Surrogate-model predictions

bixbyite yttrium sesquioxide, Cu–Cu defect pair (Cu(i)–Cu(i))
functional: surrogate HSE
remark: shallow levels aren't counted
trap depth E_c − E_t (+2/0): 1.3 eV

fluorite calcium difluoride, Cd–Ta defect pair (Cd(Ca)–Ta(Ca))
functional: estimated HSE
remark: shallow levels aren't counted
trap depth E_c − E_t (0/-1): 1.57 eV

β-trisilicon tetranitride, Ti–Zn defect pair (Ti(Si)–Zn(Si))
functional: ML-HSE
remark: shallow levels aren't counted
trap depth E_c − E_t (-1/-2): 4.36 eV

bixbyite diindium trioxide (Ia-3, cubic), W–W defect pair (W(In)–W(In))
functional: surrogate HSE
remark: shallow levels aren't counted
trap depth E_c − E_t (+6/+5): 0.76 eV